Properties predicted by machine learning for known or invented materials (not first-principles results)

ML-DFT (r2SCAN) predicts that Zn3Al on top of a-SiO2 (remark: a learned potential made the glass; this method failed a lab check) has an effective work function of 4.03 eV.
ML-DFT (r2SCAN) predicts that ZrC on top of a-HfSiO4 (remark: a learned potential made the glass; this method failed a lab check) has an effective work function of 4.29 eV.
ML-DFT (r2SCAN) predicts that Lu3Tc on top of a-Al2O3, with 4.5 O/nm² at the interface (remark: a learned potential made the glass; this method failed a lab check) has an effective work function of 3.23 eV.
ML-DFT (r2SCAN) gives BiCd on amorphous Al2O3 (remark: a learned potential made the glass; this method failed a lab check) an effective work function of 4.08 eV.